Machine-learned estimates follow: all values approximate what the named method would give, and none is a calculation or measurement. Some random noise has been added.

The pair binding energy for neutral pair from neutral constituents (> 0 is attractive) for the Cl-Co pair (Cl_i–Co_i) in disilicon dinitride oxide (Si2N2O) (#36), according to ML-estimated hybrid DFT (HSE06), is 4.69 eV.
The entry for the complex formed by bromine at the oxygen position and vanadium at the silicon position in alpha-quartz SiO₂ (P3₂21, trigonal) records the ML-estimated hybrid DFT (HSE06) binding energy E_b (energy released on pairing) for neutral defects as about 1.5 eV.
Method: ML-estimated hybrid DFT (HSE06); property: association energy (positive if bound) for neutral defects; structure: the (Pd_Ti + C_O) complex in anatase O2Ti; value: 1.7 eV.
Evaluating the binding energy of the complex (neutral defects, positive if bound) for the Re$_\text{Al}$–Ru$_\text{i}$ center in B3 AlAs with ML-estimated hybrid DFT (HSE06) gives 1.3 eV.
We report the ML-estimated hybrid DFT (HSE06) binding energy (positive if they attract) (between neutral defects) for the Y_Sn–Br_O complex in cassiterite (SnO2) as about 2.8 eV.
ML-estimated hybrid DFT (HSE06) predicts the binding energy (positive if they attract) (between neutral defects) for the Ta$_{\mathrm{Zn}}$–Zn$_{\mathrm{i}}$ complex in zinc selenide to be about 0.6 eV.
